Estimates from a network trained on simulations for materials that may not exist.

ML-r²SCAN run on TlBa2NbO6 (space group Fm-3m), neutral O vacancy, O-rich finished: formation energy = 2.61 eV
ML-r²SCAN+U run on Li2SnGeO4 (space group Pmn21, orthorhombic), neutral missing O atom (v_O), O-rich finished: formation energy = 3.88 eV
ML-r²SCAN+rVV10 run on Fr2FeSe2 (space group Ibam, orthorhombic), neutral missing Fe atom (v_Fe), Fe-rich finished: formation energy = 0.80 eV
ML-r²SCAN run on ZrZnSi (space group Pnma, orthorhombic), neutral missing Zn atom (v_Zn), Zn-rich finished: formation energy = 0.86 eV